ML-r2SCAN+rVV10 with HSE06 band edges gives Im-3m Mo(100) on P21 HfZrO4(001) [ferroelectric hafnia (100)] (remark: this method failed a lab check) an electron barrier of 1.6 eV. ML-r2SCAN+rVV10 with HSE06 band edges predicts that Im-3m Na(110) on R3m BaTiO3(11-20) (remark: this method failed a lab check) has an electron barrier of 0.2 eV. ML-r2SCAN+rVV10 with HSE06 band edges predicts that P6422 TaSi2(10-10) on Pmn21 Cu2HgSiS4(010) (remark: this method failed a lab check) has an electron barrier of 0.6 eV. ML-r2SCAN+rVV10 with HSE06 band edges gives a film of Ru7B3(0001) on cubic ZrO2(110) (remark: this method failed a lab check) an electron barrier of 1.8 eV. ML-r2SCAN+rVV10 with HSE06 band edges predicts that a film of ScB2(11-20) on ScGaN2(110) (Pmc21) [wurtzite (10-10)] (remark: this method failed a lab check) has an electron barrier of 0.9 eV. ML-r2SCAN+rVV10 with HSE06 band edges gives a film of Nb5Si3(110) on LaP(100) (remark: this method failed a lab check) an electron barrier of -0.5 eV. ML-r2SCAN+rVV10 with HSE06 band edges gives P63/mmc Zn(0001) on Pmn21 Te2SO7(010) (remark: this method failed a lab check) an electron barrier of 0.3 eV. ML-r2SCAN+rVV10 with HSE06 band edges predicts that a film of Cu2SnTe3(010) on tetragonal BaTiO3(210) (remark: this method failed a lab check) has an electron barrier of 0.6 eV. ML-r2SCAN+rVV10 with HSE06 band edges predicts that a film of Co2FeAl(111) on NaTmS2(0001) (remark: this method failed a lab check; 4f levels left out) has an electron barrier of 0.5 eV. ML-r2SCAN+rVV10 with HSE06 band edges gives a film of SrNbO3(010) on MgAs4(100) (remark: this method failed a lab check) an electron barrier of 0.6 eV. ML-r2SCAN+rVV10 with HSE06 band edges gives a film of YGa2(0001) on NaMgAs(001) (remark: this method failed a lab check) an electron barrier of 0.1 eV. ML-r2SCAN+rVV10 with HSE06 band edges predicts that a film of Pd(110) on TbPO4(100) (remark: this method failed a lab check; 4f levels left out) has an electron barrier of 4.1 eV. ML-r2SCAN+rVV10 with HSE06 band edges predicts that I4/mmm TiAl3(101) on Pnna GeAsSe(001) (remark: this method failed a lab check) has an electron barrier of 1.2 eV. ML-r2SCAN+rVV10 with HSE06 band edges predicts that a film of monoclinic MoO2(010) on InN(11-20) (remark: this method failed a lab check) has an electron barrier of -0.8 eV. ML-r2SCAN+rVV10 with HSE06 band edges gives I4/mcm Cr5B3(001) on P4mm CaSnS3(100) (remark: this method failed a lab check) an electron barrier of -0.3 eV. ML-r2SCAN+rVV10 with HSE06 band edges predicts that a film of TaB(010) on Sr2Si(001) (remark: this method failed a lab check) has an electron barrier of 0.3 eV.